Learned estimates of DFT results for possibly hypothetical materials (not calculations).

Calculations on a-Sb-S-Se-Ge (31 at.% S, 21 at.% Se and 12 at.% Ge, balance Sb) with ML-r²SCAN with HSE06's shift (remark: a learned potential made the glass; this method failed a lab check) yield an estimated band gap energy by the Tauc method of 1.13 eV.